Predictions of a model fitted to DFT (not simulated directly):

* LaBi₂Cu₂O₄S₂ in I4/mmm: ML-r2SCAN+rVV10 states at Fermi level with spin-orbit coupling 0.286 per eV per atom
* As in Pm: ML-r2SCAN+rVV10 shifted to the HSE06 gap onset of direct absorption at 10 per μm 2.09 eV
* Cu₃TaSe₂S₂ in Cmm2: ML-DFT-r2SCAN transverse sound speed 2.16 km/s
* GaAl₂BN₄ in Pmn2₁: ML-r2SCAN and HSE06 strongest infrared line's intensity 1743 km/mol
* LaMgAuIn₂ in Imm2: ML-DFT-r2SCAN plasmonic quality −ε1/ε2 at 633 nm 0.17
* Ca₃Si₂Ga₉ in Immm: ML-DFT-r2SCAN daylight through a 10 nm film 14.9 %
* CrTe5 in P2/m: ML-r2SCAN+rVV10 log moment slope with log volume 0.39
* Y₁₂AlSiAg₄ in I4₁/amd: ML-DFT-r2SCAN reflectance (450 nm) 46.7 %
* NdAl₂Ga₆Hg₂Pd₁₂ in Fm-3m: ML-DFT-r2SCAN interband ε2 (2 eV) 9.2
* Nb₄CoAs in P4/mcc: ML-DFT-r2SCAN reflectance (550 nm) 58.3 %
* Hf₅VIn₁₂Sb₁₁ in P-3m1: ML-DFT-r2SCAN density 7.69 g/cm³
* Tl₂CaCdF₆ in Pbca: ML-DFT-r2SCAN zero point energy 32.4 meV/atom